Estimates for ideal, clean interfaces

## film of trigonal MgBr₂(0001) on rhombohedral KPrTe₂(0001)
ML-r2SCAN+rVV10 results
work of separation per unit area: 0.2 J/m²